{"compound": "BaMg2Ti2O7", "space_group": "#44", "method": "ML-DFT (r2SCAN)", "largest shear thickness coupling k2 [%]": 28.5}